# Neural-network predictions for possibly hypothetical materials

ML-r²SCAN run on Mn8Si2B3 (Pmmn) finished: G = 119 GPa
ML-r²SCAN run on NaTa3Mo5N12 (C2/m) finished: G = 76 GPa
ML-r2SCAN+rVV10 run on scandium monotelluride (ScTe) (P4/nmm) finished: G = 33.1 GPa
ML-r²SCAN run on La6Co2Au (Immm) finished: G = 12.5 GPa
ML-r2SCAN+rVV10 run on Ca2YInTe5 (Cmc21) finished: G = 17.5 GPa
ML-r²SCAN run on CVCu (Imma) finished: G = 102 GPa
ML-r²SCAN run on HfPdP (Pnma) finished: G = 68 GPa
ML-r²SCAN run on Pd2GaAs (Cmmm) finished: G = 34.1 GPa